Machine-learning estimates, not calculations

At the ML-HSE06 level, a complex of the P_O substitutional defect and the F interstitial at nearest-neighbour separation in monoclinic HfO2 (remark: shallow levels aren't counted) shows a ε(+6/+4) − E_V of 1.2 eV.